Surrogate-model predictions

ML-predicted r²SCAN+rVV10 run on NbAs(001)/Gd2BiO2(101) stack finished: work of interfacial separation = 2.3 J m⁻²
ML-predicted r²SCAN+rVV10 run on tetragonal YSi2(001)/ZrCoBi(100) stack (remark: this method failed a lab check: work of separation) finished: work of interfacial separation = 2.51 J m⁻²
ML-predicted r²SCAN+rVV10 run on Zn2SnO4(001) [spinel (100)]/KAuO2(010) stack finished: work of interfacial separation = 0.93 J m⁻²
ML-predicted r²SCAN+rVV10 run on Zr3Ge(100)/Co2FeAl(100) stack finished: work of interfacial separation = 4.26 J m⁻²
ML-predicted r²SCAN+rVV10 run on film of Al(001) on Si-terminated Mo5Si3(110) (remark: this method has passed no lab check, and failed one on pairs that react) finished: work of separation (WoS) = 2.14 J m⁻²
ML-predicted r²SCAN+rVV10 run on LaCuO3(10-14)/YNiSb(110) stack (remark: this method failed a lab check: work of separation) finished: work of interfacial separation = 3.17 J m⁻²
ML-predicted r²SCAN+rVV10 run on film of TiAl(101) on corundum-type Ga2O3(11−20) (remark: this method failed a lab check: a work of adhesion's change between two substrates) finished: work of separation (WoS) = 2.62 J m⁻²
ML-predicted r²SCAN+rVV10 run on Im-3m Mo(110) on Fd-3m HfMo2(100) finished: work of interfacial separation = 5.17 J m⁻²
ML-predicted r²SCAN+rVV10 run on LaH2(110)/Bi2Al4O9(010) stack (remark: this method failed a lab check: work of separation) finished: work of interfacial separation = 1.05 J m⁻²
ML-predicted r²SCAN+rVV10 run on Hf2Si(101)/La4O4Se3(100) stack (remark: this method failed a lab check: work of separation) finished: work of interfacial separation = 1.84 J m⁻²
ML-predicted r²SCAN+rVV10 run on Ti2AlN(0001)/YNi2(111) stack finished: work of interfacial separation = 3.7 J m⁻²
ML-predicted r²SCAN+rVV10 run on film of Cu3Au(111) on TaC(110) (remark: this method has passed no lab check, and failed one on pairs that react) finished: work of separation (WoS) = 3.62 J m⁻²
ML-predicted r²SCAN+rVV10 run on Fd-3m MgCu2(111) on P-4m2 InGaAs2(100) [zincblende (110)] (remark: this method failed a lab check: work of separation) finished: work of interfacial separation = 1.65 J m⁻²
ML-predicted r²SCAN+rVV10 run on Dy(0001)/Pt2Te3(0001) stack finished: work of interfacial separation = 2.13 J m⁻²
ML-predicted r²SCAN+rVV10 run on Ni2Si(100)/NaF(100) stack (remark: this method failed a lab check: work of separation) finished: work of interfacial separation = 0.84 J m⁻²
ML-predicted r²SCAN+rVV10 run on CoSn2(100)/Cu3Al(021) stack finished: work of interfacial separation = 1.92 J m⁻²